Properties predicted by machine learning for materials that may not exist

- orthorhombic Fe1 O4 Sc1 Zn1 (space group Imma): ML-DFT (r2SCAN) heat of formation -2.44 eV atom⁻¹